ML-r2SCAN gives C₂OsRe₄ (P6₃/mmc, no. 194) a Js of 0.010 T. ML-r²SCAN shifted to the HSE06 gap gives ordered CaSiAs₁.₅P₀.₅ (C2, no. 5) a direct optical absorption coefficient α at λ = 589 nm of 0.1 per μm.